Surrogate-model predictions for materials that may not exist (not simulated directly)

ML-r²SCAN+rVV10 with HSE06 band edges run on 1L-SnS in contact with Pd(110) (remark: this method failed a lab check) finished: Schottky barrier height for electrons = 0.95 eV
ML-r2SCAN meta-GGA run on ordered Mg0.75Cd0.25S (P-43m, #215) finished: high-frequency dielectric constant ε_∞ (r2SCAN) = 4.14
ML-r2SCAN meta-GGA run on AlN(10-10) contacted by ErS finished: γ_int = 1.34 J m⁻²
ML-HSE06 + spin-orbit coupling run on In0.375Ga0.625P0.125Sb0.875/In0.0625Al0.1875Ga0.75As0.625P0.375 on GaAs(001) (remark: this method failed a lab check) finished: conduction band offset ΔE_c (positive if lower in In0.375Ga0.625P0.125Sb0.875) = 0.33 eV
ML-RPBE run on LaCuMg2S4 (Cmcm, #63), (112) surface plane finished: ΔE_Cl (RPBE) = -0.58 eV
ML-r²SCAN+rVV10 run on Ba5SrO6 (C2/m) finished: electron effective mass m* = 0.53 m₀
ML-DD-RSH-CAM with spin-orbit coupling run on Te3W3O14 (Pc, #7) finished: predicted bandgap = 3.51 eV
ML-r²SCAN+rVV10 with HSE06 band edges run on NaAl2In7Se9S (Cc, #9), In-on-Na antisite defect (remark: further charges may be stable) finished: charge-state transition level (0/+) referenced to the VBM = 1.24 eV
ML-HSE06 + spin-orbit coupling run on In0.3125Ga0.6875As/In0.3125Ga0.6875P on AlP0.5625Sb0.4375(001) (remark: this method failed a lab check) finished: valence band offset ΔE_v (positive if lower in In0.3125Ga0.6875P) = 0.31 eV
ML-r²SCAN with HSE06's shift run on amorphous Sb64Zn22Al14 oxide (remark: a learned potential made the glass; this method failed a lab check) finished: predicted optical gap E_opt from Tauc extrapolation = 2.80 eV
ML-r2SCAN meta-GGA run on crystalline Zr3Mg on amorphous Al2O3 with 7 O/nm² between them (remark: a learned potential made the glass) finished: unrelaxed W_sep = 2.37 J m⁻²
ML-r²SCAN0 run on Ba2Sr(BO3)2 (Pnnm, #58) finished: total (electronic + ionic) dielectric constant = 10.4
ML-r2SCAN meta-GGA run on amorphous Si64La13Ta12N11 oxide (remark: a learned potential made the glass) finished: predicted electronic band gap taking tail states into account = 3.76 eV
ML-r²SCAN+rVV10 run on amorphous silicon hafnium oxide (Hf/(Si+Hf) = 0.09) (remark: a learned potential made the glass) finished: energy of formation from the elements = -3.02 eV/atom
ML-HSE06 + spin-orbit coupling run on ZnCdSe (Zn content 25%)/InAlAs (In content 75%) heterojunction grown on InP(001) (remark: this method failed a lab check) finished: valence band offset ΔE_v (positive if lower in In0.75Al0.25As) = -0.72 eV
ML-r2SCAN meta-GGA run on MoSi/a-Al2O3 gate stack (remark: a learned potential made the glass; this method failed a lab check) finished: gate electrode EWF = 4.20 eV